ML-r2SCAN+U predicts that tetragonal BaBeFe4O8 [P4/ncc] has a F_vib(298 K) of 43 meV atom⁻¹.

ML-r2SCAN+rVV10 predicts that TlNbOBr4 [C2] (at 300 K) has a median heat-carrier MFP of 3.58 nm.

ML-r²SCAN predicts that Sr2Cr7InCu2Se16 [F-43m] has a F_vib(50 K) of 29.0 meV atom⁻¹.

ML-r2SCAN+rVV10 gives C15H13ClCa4O2 [P-1] an atomic volume of 10.7 Å³ per atom.

ML-r²SCAN gives orthorhombic Li8Fe8SbAu3 [Imm2] a R at λ = 650 nm of 54.0 %.

ML-r²SCAN gives tetragonal Tb5ZnAl4 [P4/mmm] an interband ε2 at 0.75 eV of 12.4.

ML-HSE06 gives cubic CdBe3S4(110) surface [P-43m] (from the bulk band edges) a CBM depth below vacuum of 2.72 eV.

ML-r2SCAN and HSE06 gives La6MoO12 [R-3] an integrated molar absorption coefficient of the strongest IR band of 5488 km/mol.

ML-r²SCAN gives orthorhombic Sr2Ca4Zn6Ga3 [Immm] a R at λ = 450 nm of 52.9 %.

ML-r2SCAN+rVV10 shifted to the HSE06 gap gives monoclinic CsSc2Cl7 [P21/m] an E_onset (direct absorption, α = 1/μm) of 5.01 eV.

ML-r²SCAN predicts that Ba6Ga2O3N4 [P-1] has a F_vib(600 K) of -139 meV atom⁻¹.

ML-r²SCAN gives orthorhombic Ca2La6ZnIn7Ga4 [Pmc21] a largest principal value of ωp of 2.31 eV.